ML estimates for known or invented materials:

We ran ML-r²SCAN on Zn5NiPd2 (space group Pbam, orthorhombic) and found that its Im ε_inter at ħω = 3 eV is 9.5. We ran ML-r²SCAN on ScCu7Si2Ag4 (space group P-3m1, trigonal) and found that its Im ε_inter at ħω = 3 eV is 10.4. We ran ML-r²SCAN on Sr4La3TaAg6As2Ru (space group I-4m2, tetragonal) and found that its Im ε_inter at ħω = 3 eV is 9.4. We ran ML-r²SCAN on RhPtAl2 (space group P4/mmm, tetragonal) and found that its Im ε_inter at ħω = 3 eV is 8.6. When Al4Ga6Ge2Pd13Au3 (space group Cmm2, orthorhombic) is calculated with ML-r²SCAN, the Im ε_inter at ħω = 3 eV is 10.6. When Pd3Th2Se2 (space group R-3m) is calculated with ML-r²SCAN, the Im ε_inter at ħω = 3 eV is 11.3. We ran ML-r²SCAN on Au4Ni3 (space group Imm2) and found that its Im ε_inter at ħω = 3 eV is 10.3. When TiNi2PdPt8Rh4 (space group P1, triclinic) is calculated with ML-r²SCAN, the Im ε_inter at ħω = 3 eV is 16.2. When CaZn4Co3Ge8Au2 (space group P-6m2, hexagonal) is calculated with ML-r²SCAN, the Im ε_inter at ħω = 3 eV is 21.3. We ran ML-r²SCAN on Y3Fe9Sn2Ge3 (space group P-62m, hexagonal) and found that its Im ε_inter at ħω = 3 eV is 12.6. When NbBi2Sb (space group P4mm) is calculated with ML-r2SCAN+rVV10, the Im ε_inter at ħω = 3 eV is 20.5. We ran ML-r²SCAN on Ca2Pd3AgGe4 (space group P-4m2, tetragonal) and found that its Im ε_inter at ħω = 3 eV is 4.58.